Estimates for ideal, clean interfaces

GaS(0001) on La$_4$Ti$_3$O$_{12}$(01$\bar{1}$2) by ML-r2SCAN+rVV10 → work of separation 0.4 J/m²